Approximate values from a learned model for known or invented materials

IrSi on top of ZnO(000-1) by ML-r2SCAN => interface energy 0.39 J/m²
Sb(0001)/BaSO4(100) stack by ML-r²SCAN+rVV10 with HSE06 band edges => electron barrier 3.53 eV
HfZr2Rh4Bi2Sb2 (I-42m), at 300 K by ML-r2SCAN => isotopically pure lattice thermal conductivity 8.0 W/(m K)
Sr2ZrO4 (I4/mmm), v_O by ML-HSE06 (remark: further charges may be stable) => transition level above valence band (+1/0) 4.25 eV
amorphous 42.9Al2O3·45.7SiO2·11.4TiO2 by ML-r2SCAN (remark: a learned potential made the glass) => formation energy -3.05 eV/atom
TiSb2 on top of AlGaN2(10-10) by ML-r²SCAN with HSE06 band edges (remark: this method failed a lab check) => electron barrier 1.24 eV
VCu4Ge (P-3m1), (0001) facet by ML-r2SCAN => adsorption energy of F by r2SCAN -0.44 eV
CdSnAsP (I212121) by ML-r2SCAN => electronic permittivity by r2SCAN 12.7